Properties predicted by machine learning for known or invented materials

At the ML-r2SCAN+rVV10 level, the Y (10-10)/BiOBr monolayer contact shows a work of separation without relaxation of 2.0 J/m².

At the ML-r2SCAN with HSE06 band edges level, a gadolinium vacancy defect in F6Gd4Nd2O3Se3 in No. 166 (at the chemical potential limit most favorable to the defect) (remark: further charges may be stable) shows a formation energy for EF in the middle of the band gap of 1.2 eV.

At the ML-r2SCAN+rVV10 level, AuPt2S6Se6 in No. 99 shows an E_f of -0.1 eV per atom.

According to ML-r2SCAN+rVV10 with HSE06 band edges, SrMg2Bi2 (10-11) on top of Cu2S (100) has a valence band step from Cu2S to SrMg2Bi2 of 1.2 eV.

According to ML-r2SCAN with hybrid band edges, the a-La0.8Al0.2O1.5/Si heterojunction (remark: a learned potential made the glass; this method failed a lab check) has an electron injection barrier of 2.0 eV.

At the ML-HSE06+SOC level, the interface of In0.1875Al0.375Ga0.4375N with Ga0.4375Al0.5625N, strained to Cd0.125Zn0.875O (0001) (remark: this method failed a lab check) shows a valence band step from Al0.5625Ga0.4375N to In0.1875Al0.375Ga0.4375N of 0.1 eV.

At the ML-r2SCAN meta-GGA level, Ga3In6Y in No. 155 shows a predicted band-gap energy of 0.0 eV.

According to an ML model of the study of adsorption in HSE06 (starting from r2SCAN's structures), the (001) facet of Co5La12Zn in No. 71 has a HSE06 adsorption energy of C of 1.9 eV.

At the ML-r2SCAN meta-GGA level, Nb2Mo2C3 in C2/m shows a r2SCAN plasma frequency of 4.1 eV.

According to ML-r2SCAN meta-GGA, AuFe2Ti in No. 47 has a bulk modulus B0 of 152 GPa.

At the ML-r2SCAN meta-GGA level, Hf5Mg2NaRu3Zr in No. 1 shows a predicted band-gap energy of 0.0 eV.

According to ML-r2SCAN meta-GGA, a neutral Se vacancy in Sc12V8Te5Au5Se10 in P2/m (Se-rich) has an E_f of 4.4 eV.

According to ML-r2SCAN+rVV10 with HSE06 band edges, monolayer SnSe on W(110) (remark: this method failed a lab check) has a φBn of 0.7 eV.

At the ML-r2SCAN meta-GGA level, MgMo6O12 in No. 148 shows an electron band mass of 10 m0.

According to ML-r2SCAN+rVV10, H22MgO6P8Si28 in No. 2 has an effective hole mass of 3.0 m0.

At the ML-r2SCAN+rVV10 level, Bi4Pb3Zn6 in No. 166 shows a shear modulus μ of 16 GPa.